compound & symmetry & system & theory & remark & ionization energy [eV] \\
\hline
Ba$_3$Al$_2$P$_4$(001) surface & C2/c & from the bulk band edges & ML-r2SCAN+rVV10 & - & 3.7 \\
C$_{27}$H$_{27}$NO$_4$(01-1) surface & P1 & from the bulk band edges & ML-r²SCAN & - & 5.3 \\
(010) Ag2CdGeSeS3 surface & Cm, #8 & from the bulk band edges & ML-HSE06 & - & 6.4 \\
Sm$_3$HoN$_4$O$_{16}$(101) surface & I4$_1$/amd & from the bulk band edges & ML-HSE06 & 4f levels left out & 8.4 \\
GaOBr & Pmmn & (001) surface, from the bulk band edges & ML-r2SCAN+rVV10 & - & 7.3 \\
Rb$_2$TlScF$_6$(112) surface & I4/m & from the bulk band edges & ML-r²SCAN & - & 6.7 \\
Na$_3$SiTe$_3$(011) surface & P2$_1$/c & from the bulk band edges & ML-r2SCAN+rVV10 & - & 4.4 \\
Ga2S3 & Cc & (010) surface, from the bulk band edges & ML-r2SCAN+rVV10 & - & 6.2 \\
SrZrO3 & Pnma & (100) surface, from the bulk band edges & ML-r²SCAN & - & 6.6 \\
Ga$_2$HgPdPt$_3$Se$_7$(101) surface & P2$_1$/m & from the bulk band edges & ML-r²SCAN & - & 5.4 \\
Ba$_2$SiTe$_2$S$_2$(001) surface & P2$_1$/m & from the bulk band edges & ML-HSE06 & - & 3.9 \\
MgZnSe2 & P-4m2 & (001) surface, from the bulk band edges & ML-r2SCAN+rVV10 & - & 6.2 \\